Neural-network predictions for real and hypothetical materials (not first-principles results)

With an ML model of a dielectric-dependent hybrid with spin–orbit coupling, we obtain for KNbO3/Ba0.5Ca0.5Zr0.25Hf0.75O3 on YIn0.75Lu0.25O3(001) (remark: this method failed a lab check) a valence-band offset (KNbO₃ minus Ba₀.₅Ca₀.₅Zr₀.₂₅Hf₀.₇₅O₃) of 0.54 eV.